Output of a DFT surrogate (not first-principles results)

- Li$_2$B$_6$O$_9$F$_2$ in Cc, monoclinic: ML-DFT-r2SCAN averaged LO-phonon energy E$_{LO}$ 83 meV
- Cs$_3$ZnF$_5$ in I4/mcm, tetragonal: ML-DFT-r2SCAN averaged LO-phonon energy E$_{LO}$ 26 meV